Every entry in this file is a machine-learned estimate of what the listed functional would return, not a calculated or measured result. Some random noise has been added.

Going by ML-HSE06, the binding energy (positive if they attract) (between neutral defects) for the complex formed by platinum on the germanium site and niobium on the germanium site in zincblende Si0.5Ge0.5 (alloy in an ordered configuration) should be 1.49 eV.
Q: What is the ML-r2SCAN segregation energy (minimum dopant energy over interface sites minus its energy within the semiconductor) for an interface between Y5Si3 and Ge(100) containing bismuth at a site normally held by Ge (remark: an idealized interface)? A: about -1.0 eV.
The ML-HSE06 number for the stepwise interstitial binding energy of the gold interstitial added to the vacancy-centred S3V cluster in diamond cubic Si (Fd-3m) (remark: all defects neutral) is about 3.2 eV.
Density functional theory with ML-r2SCAN puts the interfacial work of separation (both surfaces relaxed, impurity retained by the one that binds it more strongly) for baddeleyite-type HfO2(111) covered first with a sheet density of 8.2e14 zirconium atoms per cm² and then with TiN(001) (remark: not checked against measurements) at about 1.6 J m⁻².
For reference, the ML-r2SCAN interface segregation energy (lowest-energy interface site minus semiconductor bulk site) for a substitutional nitrogen atom sitting between the YGe (CrB type) film and the Si(111) surface (remark: an idealized interface) is -3.6 eV.
For W(110) on YAlO3(010) with 0.19 ML of oxygen between them (remark: this method failed a lab check: a work of adhesion's change between two substrates), the interfacial work of separation (both surfaces relaxed, impurity retained by the one that binds it more strongly) at the ML-r2SCAN+rVV10 level of theory is about 3.0 J m⁻².
The predicted relaxed separation work for V2C(111) coated with Nb(110), with hydrogen at 1/2 monolayer coverage at the boundary (remark: not checked against measurements), using ML-r2SCAN, is about 3.5 J m⁻².
[ML-r2SCAN] The segregation energy (dopant energy at the best interface site minus that inside the semiconductor) for substitutional boron at the interface of a-HfO2 on Si3Ge(001) (remark: an idealized interface; a learned potential made the glass) is about -0.8 eV.
ML-HSE06 association energy (neutral pair from neutral constituents, positive = bound) for Al incorporated on the Ge sublattice neighboring the Al interstitial in zinc-blende SiGe (No. 216, ordered alloy): 1.6 eV.
Note that the ML-HSE06 sequential binding energy (energy with which the preformed neutral cluster holds one further neutral interstitial) for a vacancy with four Te on neighbouring lattice sites in Ge after capturing interstitial oxygen is 0.23 eV.
Using ML-r2SCAN, we find that the segregation energy per atom (most stable interface position minus a position inside the semiconductor) for a substitutional gallium atom placed at the TaNi2-on-Si(111) interface (remark: an idealized interface) is -0.9 eV.
The ML-r2SCAN data give the interfacial segregation energy for a substitutional boron atom at the plane of contact between Bi and Ge(111) (remark: an idealized interface) as about 0.0 eV.
The table lists the ML-HSE06 Eb (positive means attraction) for neutral defects for Ni at a substitutional site adjacent to Li at a substitutional site in diamond cubic silicon as about 1.5 eV.
Evaluating the segregation energy (final minus initial energy as the dopant leaves the semiconductor interior for the best interface site) for an interstitial gold atom at the interface of Si(100) with an overlayer of a-Al2O3 (remark: an idealized interface; a learned potential made the glass) with ML-r2SCAN gives about -1.17 eV.
Turning to the complex formed by a substitutional tellurium impurity at the oxygen site and interstitial nickel in quartz-type GeO2, the ML-HSE06 pair binding energy (energy released on pairing) for neutral defects amounts to 0.2 eV.
For Sb on S's site next to interstitial Ta in zinc-blende ZnS (F-43m), the ML-HSE06 binding energy Eb (positive means attraction) for neutral pair from neutral constituents is about 3.45 eV.
In the ML-r2SCAN description of the F_i defect in the interfacial region of BaGe6 (relaxed from COD 4341768)/Si(100) (remark: an idealized interface), the segregation energy (minimum dopant energy over interface sites minus its energy within the semiconductor) is -2.6 eV.
We report the ML-HSE06 interstitial binding energy (relative to the existing neutral cluster and a distant neutral interstitial, positive if bound) for lithium at an interstitial site trapped by a complex of one vacancy and one In on adjoining lattice sites in diamond-cubic Ge (Fd-3m) as 1.51 eV.
